Properties predicted by machine learning for possibly hypothetical materials (not simulated directly)

Calculations on monoclinic K2NbO4 (space group C2/m) with ML-r²SCAN yield an effective hole mass of 6.4 m_e. Calculations on monoclinic RbCsZnS2 (space group C2/c) with ML-r²SCAN+rVV10 yield an electron effective mass of 0.32 m_e. Calculations on the (201) surface of Mg5CaO6 (space group C2/m) (from the bulk band edges) with ML-HSE yield an E_vac − E_VBM of 5.64 eV. Calculations on a K_Ba center in monoclinic BaMg3TiN4 (space group Cm) (in the growth that favours it most) with ML-r²SCAN with HSE06 band edges (remark: further charges may be stable) yield a formation energy (EF = Eg/2) of 0.70 eV. Calculations on Ti3GaCo9Pt3 (space group P6/mmm) with ML-r²SCAN yield an incompressibility of 194 GPa. Calculations on orthorhombic Ca2GeSb2N6 (space group C222_1) with ML-r²SCAN+rVV10 yield a shear modulus of 48.1 GPa. Calculations on monoclinic Sr2Ag2Zn(001) (space group C2/m) with ML-r²SCAN yield a vacuum work function of 2.69 eV. With ML-r²SCAN+rVV10 with HSE06 band edges, we obtain for the cubic MgAl2O4(100)/cubic SrZrO3(110) heterojunction a hole barrier from the film into the substrate of -0.87 eV. Calculations on monolayer MoS2/NbS2 with ML-r²SCAN+rVV10 with HSE06 band edges (remark: this method failed a lab check) yield an n-type barrier height of 1.74 eV. Calculations on bilayer As2Te2S with ML-r²SCAN+rVV10 (remark: this method failed a lab check) yield an energy per unit area required to separate the layers of 0.326 J m⁻². With ML-HSE06 + spin-orbit coupling, we obtain for a GaAsP (P fraction 0.5625)/InAlSb (In fraction 0.375) heterostructure on InP(001) (remark: this method failed a lab check) an electron barrier from the first layer into the second layer of 0.45 eV. With ML-r²SCAN+rVV10, we obtain for triclinic Sn2H3CPO3Br2(001) (space group P-1) (from the bulk band edges) an E_vac − E_VBM of 6.29 eV.